# Machine-learning estimates for real and hypothetical materials (not first-principles results)

We ran ML-r2SCAN+rVV10 on bilayer Bi2SiSe4 (remark: this method failed a lab check) and found that its work of separation is 0.294 J/m².
We ran ML-r2SCAN+rVV10 on the YNNi bilayer (remark: this method failed a lab check) and found that its work of separation is 0.413 J/m².
When the CdC4N2H4Br2 bilayer is calculated with ML-r2SCAN+rVV10 (remark: this method failed a lab check), the work of separation is 0.280 J/m².
When the MoCu2S4 bilayer is calculated with ML-r2SCAN+rVV10 (remark: this method failed a lab check), the work of separation is 0.282 J/m².
We ran ML-r2SCAN+rVV10 on the TaMgTe3 bilayer (remark: this method failed a lab check) and found that its work of separation is 0.319 J/m².
When the CaHBr bilayer is calculated with ML-r2SCAN+rVV10 (remark: this method failed a lab check), the work of separation is 0.278 J/m².
When bilayer Bi4Te3S3 is calculated with ML-r2SCAN+rVV10 (remark: this method failed a lab check), the work of separation is 0.283 J/m².
When the HfTiTe4 bilayer is calculated with ML-r2SCAN+rVV10 (remark: this method failed a lab check), the work of separation is 0.338 J/m².
We ran ML-r2SCAN+rVV10 on bilayer Hf3Te2 (remark: this method failed a lab check) and found that its work of separation is 0.459 J/m².
We ran ML-r2SCAN+rVV10 on the TaCrSe5 bilayer (remark: this method failed a lab check) and found that its work of separation is 0.389 J/m².
When the Sb5As2Te4 bilayer is calculated with ML-r2SCAN+rVV10 (remark: this method failed a lab check), the work of separation is 0.367 J/m².
We ran ML-r2SCAN+rVV10 on bilayer HgBi2Se4 (remark: this method failed a lab check) and found that its work of separation is 0.365 J/m².